{"compound": "AgBiCr2O8", "space_group": "P-3m1", "system": "temperature: 300 K", "method": "ML-r2SCAN", "isotopically pure lattice thermal conductivity [W/(m K)]": 0.89}
{"compound": "WMnS4", "space_group": "P-6m2", "system": "temperature: 300", "method": "ML-r²SCAN+rVV10", "mean lattice thermal conductivity with one isotope of each element at 300 K by the Boltzmann equation in r2SCAN [W/(m K)]": 89}
{"compound": "Sr2UO5", "space_group": "P2/c", "method": "ML-r2SCAN", "mean lattice thermal conductivity with one isotope of each element at 300 K by the Boltzmann equation in r2SCAN [W/(m K)]": 2.94}
{"compound": "ordered Cs0.5Rb0.5O", "space_group": "P-62m", "system": "temperature: 300 K", "method": "ML-r2SCAN", "isotopically pure lattice thermal conductivity [W/(m K)]": 1.25}